Estimates only: a machine-learned model predicted what each named method would give, and no value below is a calculation or measurement. Some random noise has been added.

Question: For the Sc_i defect at the junction of ScGe and Si(001) (remark: an idealized interface), what is the segregation energy per dopant atom in ML-r2SCAN? Answer: -1.5 eV.
With exchange and correlation described by ML-r2SCAN+rVV10, the relaxed adhesion energy (work per area to split the interface, minimized over which surface keeps the impurity) for Cu(001) on Al-ended V2AlC(0001) (211 MAX structure) with 5.0 atoms of P per square nanometre between them (remark: this method has passed no lab check, and failed one on pairs that react) is 2.13 J/m2.
Evaluating the pair dissociation energy (energy needed to split the neutral pair into isolated neutral defects) for F at an interstitial site in the first coordination shell of Co on the Ge sublattice in SiGe with ML-HSE06 gives 1.0 eV.
Question: For the Ir(111)/Sr-ended SrHfO3(010) (orthorhombic perovskite structure) junction incorporating a sheet density of 8.0e14 S atoms per cm² (remark: not checked against measurements), what is the work of separation after relaxation in ML-r2SCAN? Answer: 0.2 J/m2.
With exchange and correlation described by ML-r2SCAN, the segregation energy (final minus initial energy as the dopant leaves the semiconductor interior for the best interface site) for an interface between NiSi and SiGe(001) containing the Ru_i defect (remark: an idealized interface) is -1.8 eV.
We consider the Cr(110)/rock salt-type TaN(110) interface with P at 2.4 atoms per nm² (remark: not checked against measurements), for which the ML-r2SCAN separation energy per unit area (after relaxation, impurity kept on the side that minimizes the energy) is 3.9 J/m².
The short answer is that the ML-r2SCAN+rVV10 relaxed interfacial work of separation for the interface between Au(111) and Ta-ended ε-Fe2N-type Ta2N(0001) containing 0.15 ML of Mg (remark: this method has passed no lab check, and failed one on pairs that react) is 3.9 J/m².
